# Output of a DFT surrogate

formula	space group	theory	remark	result
zirconium aluminum strontium oxide glass (Zr0.45Al0.3Sr0.25O1.6)	-	ML-r2SCAN with HSE06's shift	a learned potential made the glass; this method failed a lab check	estimated Tauc gap 5.41 eV
Zn2SnO4(100) [spinel (110)]/LaTaO4(100) heterojunction	-	ML-r2SCAN+rVV10 with HSE06 band edges	-	valence offset (film less substrate) 0.76 eV
PbCdOCl2	P21/c	ML-r2SCAN+U	without LO-TO splitting	highest zone-center phonon frequency 511 cm⁻¹
film of Mg0.5Ti0.5O1.29N0.14 on GaN	-	ML-r2SCAN with hybrid band edges	a learned potential made the glass; this method failed a lab check	electron barrier 0.80 eV
amorphous SiO2/HfO2 with an oxide layer of 75% Te and 25% Nb	-	ML-DFT (r2SCAN)	a learned potential made the glass; this method failed a lab check; the HfO2 is largely crystalline	threshold shift -0.803 V
amorphous Sb74Y26 oxynitride with 20% N	-	ML-DFT (r2SCAN)	a learned potential made the glass	formation energy -1.85 eV/atom
RhIn on SiGe(001)	-	ML-r2SCAN with HSE06 band edges	this method failed a lab check	electron barrier 0.78 eV
amorphous Sr51Si43La6 oxide	-	ML-DFT (r2SCAN)	a learned potential made the glass	formation energy -3.21 eV/atom
TiW(100) [bcc (100)]/La2Hf2O7(110)	-	ML-r2SCAN+rVV10	this method failed a lab check	work of separation 1.36 J/m²
MgSiON glass (22.7 at.% Mg, 21.8 at.% Si, 33.9 at.% O and 21.6 at.% N)	-	ML-DFT (r2SCAN)	a learned potential made the glass	estimated gap with tail states 3.12 eV
Hf4ZnCo2Cu	P21/m	ML-DFT (r2SCAN)	-	plasma frequency 2.36 eV
NaAgSrNb6Cl18	R3	ML-hybrid DFT (HSE06)	-	formation energy -1.59 eV per atom